Ni vacancy in Ra2NiWO6 in P21/c (in the growth that favours it most) was studied in ML-r2SCAN with HSE06 band edges (remark: further charges may be stable), where its E_f(q = +2, E_F = E_VBM) equals 0.96 eV.

The Ge vacancy (V_Ge) in Li6CdGe3Te2S8 in C2, #5 (Δμ at the growth limit of lowest defect ΔH_f) was studied in ML-r2SCAN with HSE06 band edges (remark: further charges may be stable), where its E_f(q = +2, E_F = E_VBM) equals 0.35 eV.

Substitutional Se on the Cl site (Se_Cl) in AcCl3 in P6_3/m, #176 (Δμ at the growth limit of lowest defect ΔH_f) was studied in ML-r2SCAN+rVV10 with HSE06 band edges (remark: further charges may be stable), where its E_f(q = +2, E_F = E_VBM) equals -1.75 eV.

The Zn vacancy (V_Zn) in ZnS in P3_221, #154 (Δμ at the growth limit of lowest defect ΔH_f) was studied in ML-r2SCAN+rVV10 with HSE06 band edges (remark: further charges may be stable), where its E_f(q = +2, E_F = E_VBM) equals 1.02 eV.